# Output of a DFT surrogate for materials that may not exist

gallium-silicon-tellurium-selenium glass (8 at.% Ga, 22 at.% Si, 20 at.% Te and 50 at.% Se) by ML-r²SCAN+D3 (remark: a learned potential made the glass) → energy of formation per atom -0.29 eV atom⁻¹